Estimated by a model fitted to DFT

TaC (tantalum carbide) [No. 225], Mg–vacancy pair moving on the C sublattice, rock-salt | ML-DFT-r2SCAN | migration barrier 4.31 eV
HfO2 [Pca21], Ba migration by the interstitial mechanism, polar orthorhombic, charge +2 | ML-predicted DFT-r2SCAN | migration barrier 2.07 eV